All results below come from a machine-learned surrogate that estimates what the named method would give; none is a calculation or measurement. Some random noise has been added.

Method: ML-estimated DFT-HSE06; property: binding energy (positive if they attract) (between neutral defects); structure: a substitutional Pt impurity paired with Ta at an interstitial site in diamond-cubic Ge; value: 2.0 eV.
In this work, the interstitial binding energy (relative to the existing neutral cluster and a distant neutral interstitial, positive if bound) for the complex formed when a single B interstitial joins the C3V cluster in diamond-cubic Ge (Fd-3m, No. 227) at the ML-estimated DFT-HSE06 level is about 3.97 eV.
Question: For the Ni(111)/Hf-terminated SrHfO3(010) interface with 5.0e14 atoms/cm² of H (remark: this method failed a lab check: a work of adhesion's change between two substrates), what is the relaxed interfacial work of separation in ML-estimated r²SCAN+rVV10? Answer: about 1.3 J m⁻².
Applied to the Mg_Ge substitutional defect at the interface that Ge(110) forms with LaGe (relaxed from COD 7222537) (remark: an idealized interface), ML-estimated DFT-r2SCAN gives the interfacial segregation energy (energy at the preferred interface site, taking the semiconductor interior as zero) as about -2.4 eV.
Within the ML-estimated DFT-HSE06 approximation, the pair binding energy (neutral charge states, negative if unbound) for a vacant S site and an adsorbed Li atom in adjacent positions in the 1L-WS2 lattice takes the value 1.5 eV.
Question: For S-terminated Ti2SC(0001) coated with Sb(0001), with S at a coverage of 1.57 ML at the boundary (remark: not checked against measurements), what is the work of separation in ML-estimated DFT-r2SCAN? Answer: 0.1 J m⁻².
The ML-estimated DFT-HSE06 association energy (> 0 is attractive) for neutral defects for the vacancy–Bi complex (VSi–BiZr) in zircon-type ZrSiO$_4$ is 4.3 eV.
The relaxed work of separation (cost per unit area of detaching the film, with the impurity on the more favourable face) for the Cu(001)/Sb2O3(100) interface with C at a dose of 6.0e14 cm^-2 (remark: this method failed a lab check: a work of adhesion's change between two substrates), according to ML-estimated r²SCAN+rVV10, is 0.5 J m⁻².
Based on ML-estimated DFT-r2SCAN, the relaxed separation energy per unit area for the Cd(0001)/baddeleyite-structured ZrO2(111) interface with Al at a dose of 6.1e14 cm^-2 (remark: not checked against measurements) is estimated at about 1.00 J m⁻².
With exchange and correlation described by ML-estimated DFT-HSE06, the pair binding energy for neutral defects (positive if bound) for As on O's site next to Nb on Al's site in α-Al2O3 (R-3c) is about 5.6 eV.
